Surrogate-model predictions

formula	theory	remark	ideal work of separation [J/m²]
cubic La(100) with a tetragonal Zr2Ni(101) overlayer	ML-predicted r2SCAN+rVV10	-	2.36
orthorhombic V6Si5(011) with a cubic K(110) overlayer	ML-predicted r2SCAN+rVV10	-	0.95
orthorhombic SrCaGe(001) with a rhombohedral Sr2NBr(0001) overlayer	ML-predicted r2SCAN+rVV10	-	0.43
rhombohedral TeO3(10-11) with an orthorhombic Al4CO4(110) overlayer	ML-predicted r2SCAN+rVV10	-	2.56
Mo-terminated A15-type Mo3Si(110)–Re(0001) interface	ML-predicted r2SCAN+rVV10	this method has passed no lab check, and failed one on pairs that react	5.07
trigonal AgScSe2(10-10) with a hexagonal WSe2(0001) overlayer	ML-predicted r2SCAN+rVV10	-	0.26
hexagonal BeO(10-10) with a tetragonal SrNb4O6(001) overlayer	ML-predicted r2SCAN+rVV10	this method failed a lab check: work of separation	2
cubic SrO(100) with a tetragonal XeF2(101) overlayer	ML-predicted r2SCAN+rVV10	-	0.48
rhombohedral SbI3(01-12) with a rhombohedral Sb2Te2Se(0001) overlayer	ML-predicted r2SCAN+rVV10	-	0.2
trigonal Hf2N2S(01-11) with a monoclinic TaSb2(001) overlayer	ML-predicted r2SCAN+rVV10	this method failed a lab check: work of separation	1.84
R-3 CaPdF6(01-12) on I-42d AgGaS2(103)	ML-predicted r2SCAN+rVV10	-	0.52
hexagonal ThIr5(0001) with a hexagonal Ti2GaN(0001) overlayer	ML-predicted r2SCAN+rVV10	-	6.67
rhombohedral Ti5Al2C3(0001) with an orthorhombic TaB(010) overlayer	ML-predicted r2SCAN+rVV10	-	5.4
monoclinic HfSe3(001) with a cubic Mo(110) overlayer	ML-predicted r2SCAN+rVV10	this method failed a lab check: work of separation	2.13
orthorhombic V3B4(110) with a hexagonal VP(10-10) overlayer	ML-predicted r2SCAN+rVV10	-	3
rhombohedral MnTiO3(0001) with a cubic C(111) overlayer	ML-predicted r2SCAN+rVV10	-	1.31